About these data: all values are estimated by a machine-learned model of the named method and are neither calculated nor measured. Some random noise has been added.

This section concerns the Na_{Ge}-Zrᵢ complex in quartz-type GeO₂, whose pair binding energy (positive if bound) for neutral defects in surrogate HSE06 is 8.3 eV.
Our surrogate r2SCAN estimate of the segregation energy for an interface between ScTaO4 and SiGe(100) containing Na at an interstitial site (remark: an idealized interface; a learned potential made the glass) is -3.5 eV.
According to surrogate HSE06, the binding energy of the complex (neutral defects, energy cost of separating the pair) for the (Mn_Hf + Scᵢ) complex in orthorhombic HfO₂ (hafnium(IV) oxide) (Pca2₁, No. 29) equals about 6.9 eV.
Modelling a B interstitial neighboring a substitutional P impurity at the B site in hexagonal boron nitride with surrogate HSE06, one finds that the Eb (neutral pair from neutral constituents, positive means attraction) is 3.68 eV.
We report the surrogate r²SCAN+rVV10 relaxed separation work (lower of the values for leaving the impurity on the film or on the substrate) for a film of K(110) on MgO(110) with B at an areal density of 14.3 nm^-2 at the interface (remark: this method failed a lab check: a work of adhesion's change between two substrates) as about 1.2 J/m^2.
Next is the Cr–Pt complex (Cr<sub>i</sub>–Pt<sub>i</sub>) in zinc-blende GaAs, where surrogate HSE06 puts the association energy (positive if bound) for neutral pair from neutral constituents at about 0.6 eV.
The value we adopt for the surrogate HSE06 complex binding energy (neutral defects, positive means attraction) of Fe on Si's site next to Hf on Si's site in diamond cubic Si (Fd-3m) is about 1.6 eV.
The surrogate r2SCAN value of the work of separation after relaxation for the interface between Bi(0001) and MgO(001) containing 5.7e14 Zr atoms per square centimetre (remark: not checked against measurements) is about 0.2 J/m^2.
At the surrogate r²SCAN+rVV10 level, the film-substrate work of separation (including relaxation, with the impurity remaining on the surface where it is more stable) for the Ta(110)/NaCl(001) interface after the addition of 5.8e14 Mn atoms per square centimetre (remark: this method failed a lab check: a work of adhesion's change between two substrates) is about 0.8 J/m^2.
System: a substitutional Te atom at the junction of Hf2Au and Ge(110) (remark: an idealized interface); functional: surrogate r2SCAN; interface segregation energy (referenced to the dopant inside the semiconductor, negative if the best interface site attracts it): about -2.78 eV.
The predicted binding energy (neutral pair from neutral constituents, positive = bound) for an Ag–Pd defect pair (Ag_i–Pd_i) in tetragonal tin monoxide, using surrogate HSE06, is 0.7 eV.
For reference, the surrogate r²SCAN+rVV10 work of separation (relaxed, with the impurity staying on whichever surface gives the lower energy) for an overlayer of Ti(0001) on Sr-terminated SrHfO3(010) with an amount of B equivalent to 0.86 ML at the buried interface (remark: this method failed a lab check: a work of adhesion's change between two substrates) is 1.40 J/m^2.
Question: For the zirconium-sodium pair (Zr_i–Na_i) in germanium (Ge), what is the pair binding energy for neutral pair from neutral constituents (isolated defects minus complex) in surrogate HSE06? Answer: about 1.3 eV.
The interfacial segregation energy (energy at the preferred interface site, taking the semiconductor interior as zero) that surrogate r2SCAN assigns to one Bi atom in place of a host Si atom at the interface that Si(100) forms with TiAl (remark: an idealized interface) is about -1.28 eV.
Property: relaxed film-substrate work of separation; system: the Mo(110)/Hf-terminated SrHfO3(101) junction incorporating B at 13.6 atoms per nm² (remark: not checked against measurements); surrogate r2SCAN value: 1.3 J/m^2.
Entry for an extra H atom between lattice sites at the buried interface of Mo3Ga-covered Si(111) (remark: an idealized interface): surrogate r2SCAN segregation energy (negative when the best interface site is more stable than a site inside the semiconductor) = about -0.88 eV.
Within the surrogate r2SCAN approximation, the dopant segregation energy (best interface site relative to the semiconductor interior, negative if the interface is preferred) for Sc3Si5 on SiGe(110) with substitutional Bi on the Si site at the interface (remark: an idealized interface) takes the value -1.9 eV.
